Li1 Na2 in P6_3/mmc, #194
functional: ML-r²SCAN
remark: without LO-TO splitting
highest phonon wavenumber at q = 0 (without LO–TO splitting): 328 cm⁻¹

Al4 B11 Be5 O28 Rb1 in P2, #3, (001)-oriented surface
functional: ML-r²SCAN
E_surf: 1.1 J/m²

monoclinic ZnSiO3 (110)/cubic InP (100) interface, coincidence cell 2
functional: ML-r2SCAN+rVV10
remark: this method failed a lab check
interface separation energy: 1.0 J/m²

Li4La3YTe2O6 in P1
functional: ML-r²SCAN
ε_∞ (r2SCAN): 5.1

monolayer MoSe2 supported on Ti (0001)
functional: ML-r2SCAN+rVV10 with HSE06 band edges
remark: this method failed a lab check
n-type barrier height: 0.8 eV

Al2 Ga1 In1 O6 in C2/c, #15
functional: ML-HSE06
estimated energy gap: 4.1 eV

monolayer GaS on Ag(100)
functional: ML-r2SCAN+rVV10
ideal work of separation (unrelaxed): 0.5 J/m²

a-B15Co17Fe58Pb10
functional: ML-r²SCAN
remark: a learned potential made the glass
mass density ρ_m: 8.3 g/cc

monolayer SnS supported on Pd (100)
functional: ML-r2SCAN+rVV10 with HSE06 band edges
remark: this method failed a lab check
n-type barrier height: 0.8 eV

Be1 Ca1 Ni1 in P4/nmm, #129, (001)-oriented surface
functional: ML-r2SCAN+rVV10
work function φ: 2.9 eV

Bi2 Cu1 Li3 Ni4 S10 in P31m, #157
functional: ML-PBEsol
electron-phonon resistivity at 300 K: 87 μΩ cm

largely disordered Pb3Ru/a-HfO2 interface, with 4.5 interfacial O atoms per nm²
functional: ML-r²SCAN
remark: a learned potential made the glass
work of separation W_sep without relaxation: 1.9 J/m²